Learned estimates of DFT results for materials that may not exist (not calculations)

When monoclinic HgSr2O2Br2 in C2/m is calculated with ML-r2SCAN shifted to the HSE06 gap, the photon energy at which the direct absorption coefficient reaches 10 μm⁻¹ is 5.5 eV. We ran ML-r2SCAN shifted to the HSE06 gap on rhombohedral Cr6Sr7Ra3Se3O28 in R-3 and found that its photon energy at which the direct absorption coefficient reaches 10 μm⁻¹ is 3.8 eV. When BaCuInTe3 in P21/m is calculated with ML-r2SCAN+rVV10 shifted to the HSE06 gap, the photon energy at which the direct absorption coefficient reaches 10 μm⁻¹ is 2.1 eV. When monoclinic Mg2BaSe2 in P2_1/c is calculated with ML-r2SCAN shifted to the HSE06 gap, the photon energy at which the direct absorption coefficient reaches 10 μm⁻¹ is 2.2 eV.